Calculated results with some random noise added

With approximate HSE06, we obtain for vanadium migration by the interstitial mechanism in C [Fd-3m] (diamond-cubic, charge 0, unpaired electrons: 1) a migration barrier (in all three dimensions) of 1.52 eV.

Calculations on the N_O-V_O complex in Hf0.5Zr0.5O2 in hafnia's polar orthorhombic form, with Hf and Zr in alternate (001) planes with approximate HSE06 (remark: a level of N_O–v_O may be missing) yield an energy lowering upon pairing, N_O(-1) + v_O(0) → N_O–v_O(-1) of -0.04 eV.

With approximate r2SCAN, we obtain for interstitial H diffusion in ZrO2 [P42/nmc] (tetragonal, charge -1) an activation energy for migration (in all three dimensions) of 0.94 eV.

Calculations on one H atom in an interstitial position immediately neighbouring a single H interstitial in MgO [Fm-3m] with approximate HSE06 yield a stabilization energy of the pair in H_i(-1) + H_i(+1) → H_i–H_i(0) of 1.83 eV.

With approximate HSE06, we obtain for N on O's site next to Ti on Hf's site in zircon-type HfSiO4 a +2/+1 thermodynamic level (from VBM) of 1.09 eV.

Calculations on a nearest-neighbor pair of gallium in place of one aluminum atom and a C_O substitution in α-Al2O3 with approximate HSE06 yield a (+2/0) level measured from the valence band maximum of 2.79 eV.

Calculations on F on O's site next to Sn on Hf's site in baddeleyite-type HfO2 with approximate HSE06 yield a location of ε(+1/-1) above the valence band edge of 3.95 eV.

With approximate HSE06, we obtain for one Li atom in an interstitial position directly beside C at a site normally held by N in wurtzite GaN [P63mc] a transition level above valence band (+1/0) of 0.25 eV.

With approximate HSE06, we obtain for B on Si's site next to Hf on Si's site in β-Si3N4 (remark: some electrons of B_Si–Hf_Si(-3) may be the host's own; some electrons of Hf_Si(-2) may be the host's own) an energy released by the reaction B_Si(-1) + Hf_Si(-2) → B_Si–Hf_Si(-3) of -0.74 eV.

With approximate HSE06, we obtain for a vacancy of Be next to a vacancy of O in wurtzite BeO a binding energy at E_F = mid-gap of 2.33 eV.

With approximate HSE06, we obtain for a single F atom replacing C in the first coordination shell of a vacancy left by a missing Si atom in 4H-SiC a +2/+1 level, VBM-referenced of 1.15 eV.

With approximate HSE06, we obtain for interstitial H in bulk 2H-WS2 a location of ε(+1/0) above the valence band edge of 1.03 eV.

Calculations on substitutional Be on the Ga site paired with one Mg atom in place of a host Ga atom at nearest-neighbour distance in monoclinic Ga2O3 with approximate HSE06 yield a binding energy of the complex formed via Be_Ga(0) + Mg_Ga(-1) → Be_Ga–Mg_Ga(-1) of 0.38 eV.

With approximate HSE06, we obtain for a Sc_Al substitution next to a N_i interstitial in wurtzite AlN [P63mc] a E(0/-1) − E_VBM of 1.97 eV.

Calculations on a Pt atom occupying a Si site paired with a Sb_Si substitution in Si-I with approximate HSE06 yield a thermodynamic 0/-1 level above the valence band of 1.31 eV.

With approximate r2SCAN, we obtain for Si migration by the interstitial mechanism in LiTaO3 [R3c] (rhombohedral, charge +4) a hopping barrier for long-range diffusion (in all three dimensions) of 2.88 eV.